compound & functional & remark & result \\
\hline
InAs/Zn$_{0.4375}$Cd$_{0.5625}$S$_{0.5}$Te$_{0.5}$ grown on InP(110) & ML-HSE06 + SOC & this method failed a lab check & conduction band lineup (Zn$_{0.4375}$Cd$_{0.5625}$S$_{0.5}$Te$_{0.5}$ measured from InAs) 0.62 eV \\
Ga$_{0.125}$Al$_{0.875}$Sb/Al$_{0.75}$Ga$_{0.25}$As$_{0.3125}$Sb$_{0.6875}$ grown on GaSb(001) & ML-HSE06 + SOC & this method failed a lab check & conduction band lineup (Al$_{0.75}$Ga$_{0.25}$As$_{0.3125}$Sb$_{0.6875}$ measured from Al$_{0.875}$Ga$_{0.125}$Sb) -0.16 eV \\